These calculated values have been blurred a little, so none is exact.

When ZrNBr on In2Se3-oct (remark: this method failed a lab check: barrier for holes) is treated with approximate r2SCAN+rVV10 with HSE06 band edges, the valence band discontinuity ΔE_v (positive if higher in In2Se3-oct) is about 0.18 eV.
In the case of HfSe3 on WTeSe (remark: this method failed a lab check: barrier for holes), the valence band discontinuity ΔE_v (positive if higher in WTeSe) from approximate r2SCAN+rVV10 with HSE06 band edges is about 0.60 eV.
Property: valence band discontinuity ΔE_v (positive if higher in InSe); system: Mo0.75W0.25Te2 on InSe (remark: this method failed a lab check: barrier for holes); approximate r2SCAN+rVV10 with HSE06 band edges value: about -1.24 eV.
The valence band discontinuity ΔE_v (positive if higher in phosphorene) that approximate r2SCAN+rVV10 with HSE06 band edges assigns to monolayer SnS2 stacked on monolayer phosphorene (remark: unreliable, as it has next to no gap; this method failed a lab check: barrier for holes) is about 1.62 eV.
System: monolayer WTeS stacked on monolayer MgPSe3 (remark: this method failed a lab check: barrier for holes); functional: approximate r2SCAN+rVV10 with HSE06 band edges; valence band discontinuity ΔE_v (positive if higher in MgPSe3): about -0.68 eV.
This section concerns MgCl2 on MoS2 (remark: this method failed a lab check: barrier for holes), whose valence band discontinuity ΔE_v (positive if higher in MoS2) in approximate r2SCAN+rVV10 with HSE06 band edges is about 2.9 eV.
Q: What is the approximate r2SCAN+rVV10 with HSE06 band edges valence band discontinuity ΔE_v (positive if higher in ZrNCl) for monolayer CH stacked on monolayer ZrNCl (remark: unreliable, as it has next to no gap; this method failed a lab check: barrier for holes)? A: about -1.83 eV.
When monolayer In2Se3-tet stacked on monolayer GeI2 (remark: this method failed a lab check: barrier for holes) is treated with approximate r2SCAN+rVV10 with HSE06 band edges, the valence band discontinuity ΔE_v (positive if higher in GeI2) is -0.7 eV.
Note that the approximate r2SCAN+rVV10 with HSE06 band edges valence band discontinuity ΔE_v (positive if higher in Mo0.75W0.25Te2) for monolayer WSi2N4 stacked on monolayer W0.25Mo0.75Te2 (remark: this method failed a lab check: barrier for holes) is about 0.66 eV.
Entry for monolayer SnSe2 stacked on monolayer SnS2 (remark: this method failed a lab check: barrier for holes): approximate r2SCAN+rVV10 with HSE06 band edges valence band discontinuity ΔE_v (positive if higher in SnS2) = -0.2 eV.
